Estimated by a model fitted to DFT

Compound	Space group	System	Functional	Result
argutite (GeO2)	-	one W atom in place of a host Ge atom immediately neighbouring Al substituting for Ge	ML-estimated HSE06	binding energy (Fermi level at the valence band's top) 0.7 eV
wurtzite AlN	P63mc	Mn on the Al sublattice as a nearest neighbour of a vacancy left by a missing N atom	surrogate HSE06	charge-neutral pair binding energy 3.46 eV
bixbyite In2O3	-	1NN complex of Cl substituting for O with Zn at a site normally held by In	surrogate HSE06	complex binding energy with E_F at mid-gap 1.1 eV
tetragonal SrTiO3	I4/mcm	Ta-on-Sr substitution and N occupying one O site side by side	ML-HSE06	binding energy of the neutral pair 2.19 eV
zinc-blende SiGe	-	S occupying one Si site directly beside Br substituting for Ge, an ordered alloy	surrogate HSE06	energy lowering upon pairing, Br_Ge(+1) + S_Si(+2) → Br_Ge–S_Si(+3) 1.02 eV
monoclinic HfO2	P21/c	N_i-N_i pair	estimated HSE06	binding energy associated with N_i(+2) + N_i(+2) → N_i–N_i(+4) -0.1 eV
rock-salt MgO	-	Ti on the Mg site beside a Te_O substitution	ML-HSE06	neutral complex dissociation energy 0.68 eV
bixbyite Y2O3	-	Mg on the Y site beside Ge substituting for Y	ML-HSE06	binding energy (positive if they attract) (Ge_Y(+1) + Mg_Y(-1) → Ge_Y–Mg_Y(0)) 0.53 eV
β-Ga2O3	C2/m	Zn in place of one Ga atom paired with a Ni atom at an interstitial site	surrogate HSE06	neutral binding energy 3.13 eV
corundum (Al2O3)	-	Si on O's site next to Y on Al's site	ML-predicted HSE06	binding energy of the pair in charge state +1 0.8 eV
C	Fd-3m	Pd at a substitutional site complexed with interstitial vanadium	ML-estimated HSE	E_bind (neutral defects, energy released on pairing) 5.23 eV
bulk 2H-MoS2	-	single Be atom replacing Mo immediately neighbouring the Be-on-Mo substitution	estimated HSE06	E_B (neutral) 1.3 eV
β-Si3N4	-	nearest-neighbor pair of a H_i interstitial and Li at a Si site	ML-estimated HSE06	binding energy (positive if they attract) (between neutral defects) 4.99 eV
monoclinic ZrO2	-	Ga_Zr-W_Zr pair	ML-HSE06	binding energy for all-neutral constituents 3.14 eV
α-quartz SiO2	-	Y_Si-Li_i complex	ML-predicted HSE06	binding energy (attraction positive) for Y_Si(-1) + Li_i(-1) → Y_Si–Li_i(-2) 0.16 eV
3C-SiC	-	Al_Si-Sc_Si pair	ML-estimated HSE06	binding energy in the neutral charge state 0.39 eV